# Properties predicted by machine learning for possibly hypothetical materials (not calculations)

I41/amd YSi2(001) on P2/c InNbO4(010) | ML-r2SCAN+rVV10 (remark: this method failed a lab check) | interfacial work of separation: 1.35 J/m²
Ca2SnO4(101) (Pbam)/BPO4(100) (I-4) | ML-r2SCAN+rVV10 (remark: this method failed a lab check) | interfacial work of separation: 1.08 J/m²
Fm-3m Cs2ZrCl6(110) on P4/mbm KAlF4(001) | ML-r2SCAN+rVV10 (remark: this method failed a lab check) | interfacial work of separation: 0.13 J/m²
Nb3Si(110) (P4_2/n)/SrF2(111) (Fm-3m) | ML-r2SCAN+rVV10 (remark: this method failed a lab check) | interfacial work of separation: 0.90 J/m²
Sc2S3(001) (Fddd)/Sr3As4(010) (Fdd2) | ML-r2SCAN+rVV10 (remark: this method failed a lab check) | interfacial work of separation: 0.78 J/m²
MgAg(100) (Pm-3m)/Ca4Bi2O(001) (I4/mmm) | ML-r2SCAN+rVV10 (remark: this method failed a lab check) | interfacial work of separation: 0.97 J/m²
TiSe2(0001) (P-3m1)/In(110) (I4/mmm) | ML-r2SCAN+rVV10 (remark: this method failed a lab check) | interfacial work of separation: 0.63 J/m²
AgGaTe2(101) (I-42d)/Zr3GeO8(101) (I-42m) | ML-r2SCAN+rVV10 (remark: this method failed a lab check) | interfacial work of separation: 0.80 J/m²
P6/mmm ZrB2(11-20) on Cmcm Ca3VN3(100) | ML-r2SCAN+rVV10 (remark: this method failed a lab check) | interfacial work of separation: 2.02 J/m²
Fm-3m Ag(110) on Ia-3d Y3Al5O12(110) | ML-r2SCAN+rVV10 (remark: this method failed a lab check) | interfacial work of separation: 1.23 J/m²
Fm-3m Rb2S(110) on P3221 SiO2(01-11) | ML-r2SCAN+rVV10 (remark: this method failed a lab check) | interfacial work of separation: 1.12 J/m²
I41/amd Mo2N(001) on P4/mmm TiAlN2(001) [rock salt (100)] | ML-r2SCAN+rVV10 (remark: this method failed a lab check) | interfacial work of separation: 4.06 J/m²
HfSiO4(101) (I4_1/amd)/TiC(100) (Fm-3m) | ML-r2SCAN+rVV10 (remark: this method failed a lab check) | interfacial work of separation: 1.29 J/m²
Fddd RuGa2(111) on R3m CsGeI3(11-20) | ML-r2SCAN+rVV10 (remark: this method failed a lab check) | interfacial work of separation: 0.57 J/m²
TmTl(111) (Pm-3m)/TlI(010) (Cmcm) | ML-r2SCAN+rVV10 (remark: this method failed a lab check) | interfacial work of separation: 0.93 J/m²
Sc2C(0001) (P-3m1)/CdSiAs2(101) (I-42d) | ML-r2SCAN+rVV10 (remark: this method failed a lab check) | interfacial work of separation: 2.32 J/m²